Task: estimate the ML-DFT-r2SCAN result for AgAu2LiS3Se (Pnma).
Answer: r2SCAN band gap without spin-orbit coupling 0.70 eV

Task: estimate the ML-DFT-r2SCAN result for AgIn2NO4 (I-4).
Answer: r2SCAN band gap without spin-orbit coupling 0.35 eV